Approximate values from a learned model (not calculations):

Formula; Space group; System; Functional; Formation energy of a pair of neighbouring anti-site defects [eV]
RhSn2; No. 64; Rh and Sn on each other's sites, charge: 0; ML-r2SCAN meta-GGA; 2.83
Cs2MnBr4; Pnma; Cs and Mn on each other's sites, charge: 0; ML-r2SCAN meta-GGA; 1.82
Ti2CdN; P63/mmc; Cd and Ti on each other's sites, charge: 0; ML-r2SCAN meta-GGA; 3.52
NiGa2; No. 225; Ni and Ga on each other's sites, charge: 0; ML-r2SCAN meta-GGA; 1.67
TiNbPtAl; No. 47; Ti and Nb on each other's sites, charge: 0; ML-r2SCAN meta-GGA; -0.11
O2Al; No. 62; Al and O on each other's sites, charge: 0; ML-r2SCAN meta-GGA; 9.35
ReSiB; I4mm; B and Re on each other's sites, charge: 0; ML-r2SCAN meta-GGA; 5.70
Nb32Ge15C; Cm; Ge and Nb on each other's sites, charge: 0; ML-r2SCAN meta-GGA; 2.25
ZrS3; P63/mmc; S and Zr on each other's sites, charge: 0; ML-r2SCAN meta-GGA; 5.10
Co2Ge5Pd3; No. 109; Pd and Ge on each other's sites, charge: 0; ML-r2SCAN meta-GGA; 1.18
Gd2HfO5; No. 62; Gd and Hf on each other's sites, charge: 0; ML-r2SCAN meta-GGA; 1.86
Ca6Ge9Os4; P-1; Ca and Ge on each other's sites, charge: 0; ML-r2SCAN meta-GGA; 2.29